Estimates, from a fitted model

# ML-estimated fundamental gap [eV]; ML-estimated formation enthalpy [eV/atom]; ML-estimated Debye temperature Θ_D [K]; ML-estimated Hill shear modulus [GPa]; ML-estimated melting point [kelvins]
Pb0.94Sn0.06S: 0.44 -0.50 196 29.0 1300
praseodymium samarium titanium oxide (Pr1.99Sm0.01Ti2O7): 3.44 -3.6 501 83 2000
calcium indium gallium selenide (CaInGaSe4): 2.46 -1.1 209 18.2 1200
Sr2SiSe4: 2.94 -1.6 214 17.6 1400
Al0.7B0.3N [P63mc, #186]: 6.02 -1.4 1013 145 2100
NiZr0.1Si0.9O3: 4.36 -2.4 675 82 1800
Ag2ZrF2(SO3)2: 3.53 -1.8 246 15.7 790
Cs2Sn3C3O9F2: 3.85 -1.8 235 15.5 870
GeAs0.9Sb0.1S: 1.81 -0.26 233 16.5 890
sodium silver bromide (Na0.1Ag0.9Br): 2.37 -0.60 139 8.3 690
strontium lanthanum zinc oxide (SrLa2ZnO5): 4.75 -3.2 393 60 2000
Sc6In2NiTe9O31: 3.59 -2.1 335 33.0 1300
potassium rubidium titanium chloride (K1.6Rb0.4TiCl6): 2.41 -2.0 190 7.8 780
C0.97Ge0.03: 4.71 0.07 1817 401 2200
FeCuIF: 2.14 -1.0 180 15.4 950
As0.55Ga1.45Te3: 0.92 -0.34 181 16.2 810
silver yttrium selenide (AgYSe2): 1.86 -1.4 215 23.6 1400
Al2Zn2Si3Se3S8: 3.56 -1.0 309 23.6 1300
Ag2CaNb2S11: 1.63 -0.79 258 20.0 1100
Ti0.95Ge0.05S2 [P-3m1, #164]: 0.73 -1.4 329 28.3 1400
Bi2GdO2.16S1.84F: 1.80 -2.0 257 38.1 1400
Ba0.8563Eu0.1Ti1.01Mn0.0357O2.89: 2.94 -3.4 439 77 1800
Ag2GePbS4: 1.81 -0.37 177 13.8 980
Cu0.99La0.01O: 1.32 -0.8 349 37.0 1400
lead lutetium cobalt oxide (PbLu2CoO5): 2.12 -2.6 313 62 1900
Nd4S3O4: 2.65 -3.1 323 42.4 1900
V0.16TePb0.84: 0.29 -0.35 158 21.0 1100
P4.7V5.3H6O6: 0.84 -1.3 424 41.3 1000
rubidium lanthanum zinc selenide (RbLaZnSe3) [Cmcm, #63]: 2.74 -1.6 179 14.2 1400
Sb0.71Bi0.29SI: 1.70 -0.35 145 11.8 730
cadmium mercury gallium sulfide (Cd0.9Hg0.1Ga2S4): 3.30 -0.9 275 23.3 1300
Bi1.43Sb0.57YO4Cl: 2.17 -2.2 305 37.8 1400